Ta2NbS6 [P-31m, No. 162] / ML-DFT-PBEsol / bulk modulus: 43.9 GPa
Pt2CoFe10 [Pbam, No. 55] / ML-DFT (r2SCAN) / bulk modulus: 193 GPa
WSi12Pd6 [P-62m, No. 189] / ML-DFT (r2SCAN) / bulk modulus: 148 GPa
Gd2RuAu [Fm-3m, No. 225] / ML-DFT (r2SCAN) / bulk modulus: 101 GPa
NiCr2O7 [R-3, No. 148] / ML-r2SCAN+U+rVV10 / bulk modulus: 32.3 GPa
C28H38Cl2Cu2N2P2PtO2 [P-1, No. 2] / ML-r2SCAN+rVV10 / bulk modulus: 11.9 GPa
BaPt9Ge4 [P4/mmm, No. 123] / ML-DFT (r2SCAN) / bulk modulus: 164 GPa
ZnMnGeO4 [Imma, No. 74] / ML-DFT (r2SCAN) / bulk modulus: 174 GPa
Y3Al4N7 [P-3c1, No. 165] / ML-DFT (r2SCAN) / bulk modulus: 175 GPa
K3Ba2PuO9 [P4/nnc, No. 126] / ML-r2SCAN+U / bulk modulus: 54 GPa
Zn3Ga2CuIr3 [P4/mmm, No. 123] / ML-DFT (r2SCAN) / bulk modulus: 190 GPa
Ca2IrPd3Cu4 [P-4m2, No. 115] / ML-DFT (r2SCAN) / bulk modulus: 113 GPa